| crystal | symmetry | system | functional | remark | result |
|---|---|---|---|---|---|
| ThFe2Rh3 | Cmmm | (111) surface | ML-r2SCAN | - | specific surface energy 1.93 J/m² |
| Al1 Co3 O3 | P-3, #147 | - | ML-r2SCAN | - | estimated VBM–CBM gap 0.00 eV |
| scandium orthoarsenate | I41/amd, #141 | Fe substitutional on Sc (Fe_Sc) | ML-HSE06 | further charges may be stable | (0/-) charge transition level above the VBM 2.93 eV |
| As6 Hf5 Ta5 | P63/mcm, #193 | (10-10) facet | an ML model of the study of adsorption in HSE06+D4 (starting from r2SCAN's structures) | - | HSE06-D4 Ead of H -1.48 eV |
| F-43m BeS(110) on P63/mmc MoTe2(0001) | - | - | ML-r2SCAN+rVV10 with HSE06 band edges | - | valence-band edge of BeS above that of MoTe2 -1.99 eV |
| F7 Mo2 | C2/c, #15 | - | ML-r2SCAN+U | without LO-TO splitting | ω_max(Γ) 655 1/cm |
| tetragonal CuMnAs (100)/pyroxene-type BiGaO3 (010) Schottky contact | - | - | ML-r2SCAN+rVV10 with HSE06 band edges | this method failed a lab check | electron barrier height 0.70 eV |
| F5 Mg1 Mn1 | P-1, #2 | - | ML-HSE06 | - | high-frequency dielectric constant ε∞ 2.22 |